Estimates, from a fitted model

# ML-estimated thermal expansion coefficient [×10⁻⁶ K⁻¹]; ML-estimated Debye temperature [K]
K3Al3Si8O22: 9.4 520
Si3Al4: 10.0 500
Nb10V2Mn5: 8.5 360
V2TeO6 (P42/mnm): 11.3 450
Sb2CO: 17.5 190
PbV6S8: 13.4 350
Sc0.98Zr0.02: 10.2 340
Al1.977Fe0.028Si0.995O4.9Te0.1: 6.0 790
AgP: 14.9 240
PdBr: 25.9 160
TmSbO4: 6.9 420
Al2Si: 14.5 450
Sc0.89Dy0.11TbO3: 8.5 510
MoF4: 18.4 310
Zr0.96Ti0.04C0.96: 7.2 700
cubic Mg2Si0.05Ge0.95 (Fm-3m, no. 225): 14.7 490